Compound & Space group & System & Functional & Remark & Result \\
\hline
Ba2Al2Ge5Rh2S12 & #20 & (010) face & ML-DFT-r2SCAN & - & surface energy γ 0.60 J m-2 \\
GaP(001) contacted by Sc5Si3 & - & - & ML-DFT-r2SCAN & - & interfacial energy per unit area (γ_int) -0.45 J m-2 \\
Si0.25Ge0.65625Sn0.09375/Sn heterojunction on a (001) Si0.25Ge0.75 substrate & - & - & ML-HSE06 + spin-orbit coupling & this method failed a lab check & conduction band offset ΔEc (positive if lower in Si0.25Ge0.65625Sn0.09375) -0.07 eV \\
RbKFe2Si2O8 & #4 & - & ML-DFT-HSE06 & - & heat of formation -2.34 eV atom⁻¹ \\
B3 BeTe(110)/tetragonal Ba2ZnN2(001) junction & - & - & ML-r²SCAN+rVV10 & this method failed a lab check & work of separation 0.44 J m-2 \\
NbCo2ZnP3 & #25 & - & ML-r²SCAN+rVV10 & - & predicted band gap 0.00 eV \\
K3LiRu2O8 & #15 & (31-3) face & ML-DFT-r2SCAN & - & valence band maximum below the vacuum level 4.56 eV \\
Hf12P8S9O3 & #87 & - & ML-DFT-r2SCAN & - & conduction-band effective mass 0.45 m_e \\
GaAs–amorphous La0.6Zr0.4O1.24N0.31 interface & - & - & ML-r²SCAN with hybrid band edges & a learned potential made the glass; this method failed a lab check & CBO (La0.6Zr0.4O1.24N0.31 minus GaAs) 1.53 eV \\
amorphous N49Ga23Bi23Ta5 oxide & - & - & ML-r²SCAN with HSE06's shift & a learned potential made the glass; this method failed a lab check & predicted Eg (Tauc) 4.10 eV \\
Ni20Rh3B6 & #225 & (111) face & ML-RPBE & - & E_ads of CO (RPBE) -1.69 eV \\
amorphous Al72La19Hf9 oxynitride with 50% N & - & - & ML-r²SCAN with HSE06's shift & a learned potential made the glass; this method failed a lab check & predicted Eg (Tauc) 4.02 eV \\
AlTaO4 & #109 & at 300 kelvin & ML-DFT-r2SCAN & - & lattice contribution to thermal conductivity in the isotopically pure limit 10.7 W/(m K) \\
LaHfBi & #139 & - & ML-r²SCAN+rVV10 & - & plasma frequency ωp 2.97 eV \\
amorphous Nb74Al12Ba9Si5 oxide & - & - & ML-DFT-r2SCAN & a learned potential made the glass & DC dielectric constant 18.3 \\
Y2AuZn4Ga3 & #115 & - & ML-DFT-r2SCAN & - & heat of formation -0.51 eV atom⁻¹ \\
Ti2TaC2N & #164 & - & ML-DFT-r2SCAN & - & plasma frequency ωp 5.83 eV \\
BPS4 & #23 & Si on the B site & ML-DFT-HSE06 & further charges may be stable & trap level Et − Ev (+1/0) 2.21 eV \\
V3Fe5Zn2 & #99 & Fe and V on each other's sites, charge: 0 & ML-DFT-r2SCAN & - & energy cost of swapping two nearby atoms -0.12 eV \\
Na3Al2P3 & #11 & - & ML-r²SCAN+rVV10 & - & conduction-band effective mass 0.59 m_e \\
WZn5 & Cmmm & (130) surface & ML-DFT-r2SCAN & - & vacuum work function 4.37 eV \\
WSb & #63 & - & ML-DFT-r2SCAN & - & bulk resistivity at room temperature 53 μΩ·cm \\
Ca2MgZn3Cu4Au2 & #123 & - & ML-DFT-r2SCAN & - & shear modulus G 21.5 GPa \\
ordered ZnTe0.75S0.25 & #215 & Co on the Zn site & ML-DFT-HSE06 & further charges may be stable & trap level Et − Ev (0/-1) 1.53 eV \\